Surrogate-model predictions for possibly hypothetical materials (not first-principles results):

| formula | space group | case | theory | remark | result |
|---|---|---|---|---|---|
| barium scandium phosphide (Ba3Sc2P4) | P321 | - | ML-r2SCAN meta-GGA | - | bulk modulus 44.3 GPa |
| SrGe6Se8 | R-3 | (11-20) surface | ML-r2SCAN meta-GGA | - | work function φ 4.88 eV |
| β-AlGaO3–β-In0.5Ga1.5O3 heterointerface, pseudomorphic on β-Al0.5In0.5GaO3(−201) | - | - | an ML model of a dielectric-dependent hybrid + spin-orbit coupling | this method failed a lab check | hole barrier from the first layer into the second layer -0.32 eV |
| ScZn2N3 | Cmc21 | Ga on Sc's site | ML-DD-RSH-CAM | further charges may be stable | transition level ε(-1/0) measured from the VBM 2.86 eV |
| Ba3 Cu1 O7 Sc1 Zr1 | P63/mmc | - | ML-r²SCAN and HSE06 | - | static dielectric constant κ 20.9 |
| melt-quenched amorphous Zr0.32Si0.27La0.23Al0.18O1.795 | - | - | ML-r²SCAN+rVV10 | a learned potential made the glass | energy of formation ΔEf -3.44 eV atom⁻¹ |
| Mo1 S1 | Cmmm | - | ML-PBEsol + spin-orbit coupling | - | bulk resistivity at room temperature 45.8 uOhm cm |
| Ba4UC4 | C2 | (211) surface | ML-r2SCAN meta-GGA | - | surface formation energy 0.41 J/m^2 |
| melt-quenched amorphous La0.55Al0.25Si0.2O1.6 | - | - | an ML model of a learned potential | - | density ρ 4.90 g/cm3 |
| Si0.25Ge0.75–Si0.875Sn0.125 heterointerface, pseudomorphic on Si0.75Ge0.25(001) | - | - | ML-HSE06 + spin-orbit coupling | this method failed a lab check | hole barrier from the first layer into the second layer 0.29 eV |
| two-layer LaI2 | - | - | ML-r²SCAN+rVV10 | this method failed a lab check | ideal work of separation 0.211 J/m^2 |
| Ca5Mn2InAu intermetallic | Pmm2 | - | ML-r2SCAN meta-GGA | - | intraband plasma frequency 2.29 eV |